Estimated by a model fitted to DFT

Diffusion of oxygen-site nitrogen via oxygen vacancies in polar orthorhombic hafnium oxide (+1 charge state) was studied in ML-r2SCAN, where its migration barrier equals 1.24 eV.

Tin hopping between interstitial positions in zinc-blende aluminum arsenide (-2 charge state) was studied in estimated HSE06, where its migration barrier equals 1.27 eV.